Surrogate-model predictions

- Ta₂Se(001) deposited on HfSiS(001): estimated r2SCAN+rVV10 work of interfacial separation 0.6 J m⁻²
- Ti₃Ge(101) deposited on SrCu₂O₂(100): estimated r2SCAN+rVV10 (remark: this method failed a lab check: work of separation) work of interfacial separation 2.62 J m⁻²